In place of calculations or measurements, all entries below give a machine-learned model's estimate of what the named method would yield. Some random noise has been added.

The segregation energy (minimum dopant energy over interface sites minus its energy within the semiconductor) obtained with ML-estimated r2SCAN meta-GGA for the Ta3Sn/silicon (110) interface with the Fe_i defect (remark: an idealized interface) is -3.0 eV.
The ML-estimated r2SCAN meta-GGA prediction for the segregation energy (final minus initial energy as the dopant leaves the semiconductor interior for the best interface site) of one chromium atom in an interstitial position sitting between the a-Al0.6Si0.4O1.7 film and the silicon (001) surface (remark: an idealized interface; a learned potential made the glass) is -0.3 eV.
This section concerns germanium on the Si sublattice in the interfacial region of trinickel boride/silicon (110) (remark: an idealized interface), whose interface segregation energy (referenced to the dopant inside the semiconductor, negative if the best interface site attracts it) in ML-estimated r2SCAN meta-GGA is about -0.2 eV.
Note that the ML-estimated r2SCAN meta-GGA segregation energy for tellurium substituting for Si at the boundary between SiGe (001) and a film of a-Dy2O3 (remark: an idealized interface; a learned potential made the glass) is -1.90 eV.
[ML-estimated r2SCAN meta-GGA] The minimum segregation energy (interface minus semiconductor interior, at the most favourable site) for substitutional phosphorus on the Si site at the interface that silicon (111) forms with HfGe (FeB type) (remark: an idealized interface) is about -0.76 eV.
If ML-estimated r2SCAN meta-GGA is used for the copper/silicon (110) interface with the Al_Si substitutional defect (remark: an idealized interface), the resulting segregation energy (best interface site versus semiconductor bulk, negative values favour pile-up) is -0.6 eV.
We report the ML-estimated r2SCAN meta-GGA minimum segregation energy (interface minus semiconductor interior, at the most favourable site) for a-Ta0.6Si0.4O2.3 on silicon (001) with the Cl_i defect at the interface (remark: an idealized interface; a learned potential made the glass) as -3.4 eV.
The table lists the ML-estimated r2SCAN meta-GGA dopant segregation energy (positive if the dopant prefers the semiconductor interior to every interface site) for the gold/germanium (110) interface with the Cl_i defect (remark: an idealized interface) as -2.63 eV.
The table lists the ML-estimated r2SCAN meta-GGA segregation energy (negative when the best interface site is more stable than a site inside the semiconductor) for HfSn on silicon (001) with substitutional aluminum at the interface (remark: an idealized interface) as -1.3 eV.
For a single platinum interstitial at the plane of contact between Yb3Ge5 and silicon (111) (remark: an idealized interface), we find the ML-estimated r2SCAN meta-GGA segregation energy per atom (most stable interface position minus a position inside the semiconductor) to be -1.5 eV.
The table lists the ML-estimated r2SCAN meta-GGA segregation energy (negative when the best interface site is more stable than a site inside the semiconductor) for the a-Al0.6Nd0.4O1.5/silicon (001) interface with a single chromium interstitial (remark: an idealized interface; a learned potential made the glass) as -0.17 eV.
Using ML-estimated r2SCAN meta-GGA, we find that the segregation energy (final minus initial energy as the dopant leaves the semiconductor interior for the best interface site) for a substitutional sulfur atom located at the silicon (110)/titanium (hcp) boundary (remark: an idealized interface) is -3.1 eV.
The best-site segregation energy that ML-estimated r2SCAN meta-GGA assigns to a-Tb2O3 on silicon (001) with the Nb_i defect at the interface (remark: an idealized interface; a learned potential made the glass) is -5.5 eV.
ML-estimated r2SCAN meta-GGA predicts the segregation energy (final minus initial energy as the dopant leaves the semiconductor interior for the best interface site) for nitrogen on a host lattice site at the interface that SiGe (110) forms with niobium digermanide (remark: an idealized interface) to be -2.9 eV.
For bismuth occupying one Si site located at the silicon (001)/a-Si0.9Ge0.1O2 boundary (remark: an idealized interface; a learned potential made the glass), the dopant segregation energy (positive if the dopant prefers the semiconductor interior to every interface site) expected from ML-estimated r2SCAN meta-GGA is -0.5 eV.
Here the interfacial dopant segregation energy for titanium diboride on germanium (001) with interstitial copper at the interface (remark: an idealized interface) is given by ML-estimated r2SCAN meta-GGA as -1.8 eV.
Evaluating the minimum segregation energy (interface minus semiconductor interior, at the most favourable site) for the nitrogen interstitial at the boundary between SiGe (001) and a film of Hf5Ge3 (Mn5Si3 type) (remark: an idealized interface) with ML-estimated r2SCAN meta-GGA gives -3.0 eV.
Using ML-estimated r2SCAN meta-GGA, we find that the segregation energy (energy change on moving the dopant from inside the semiconductor to its most stable interface site) for an interstitial chlorine atom at the junction of bismuth (arsenic type) and silicon (001) (remark: an idealized interface) is -5.0 eV.
